Surrogate-model predictions

estimated hybrid DFT (HSE06) run on m-hafnium(IV) oxide, Li–S complex (Li_Hf–S_O) (remark: shallow levels aren't counted) finished: (3-/1-) thermodynamic transition level above the valence band edge = 3.04 eV
ML-predicted hybrid DFT (HSE06) run on 4H-SiC [P63mc], interstitial Co next to interstitial Ni finished: binding energy Eb for (Co_i-Ni_i)^{1+} formed from Co_i^{1+} + Ni_i^{0} (energy released on pairing) = 0.53 eV